ML estimates for possibly hypothetical materials (not first-principles results):

We ran ML-DFT (r2SCAN) on Ca2 Li3 Pt1 [P63/mmc] and found that its E_form is -0.40 eV per atom.

When La4Ta3VW8 [C2/m] is calculated with ML-DFT (r2SCAN), the E_form is 0.13 eV per atom.

When Mg2 Sb3 Zr3 [I41md] is calculated with ML-r2SCAN+rVV10, the E_form is -0.62 eV per atom.

We ran ML-DFT (r2SCAN) on SrMoFeP2 [Pmmn] and found that its E_form is -0.76 eV per atom.

When Mg1 O4 W1 [Cmmm] is calculated with ML-r2SCAN+U, the E_form is -2.52 eV per atom.

We ran ML-r2SCAN+rVV10 on As2 Cu4 Te1 [Cmcm] and found that its E_form is 0.04 eV per atom.

We ran ML-r2SCAN+rVV10 on Cd1 Pb1 Pd2 [Fm-3m] and found that its E_form is -0.32 eV per atom.

We ran ML-DFT (r2SCAN) on SrMnN2 [P4/nmm] and found that its E_form is -0.75 eV per atom.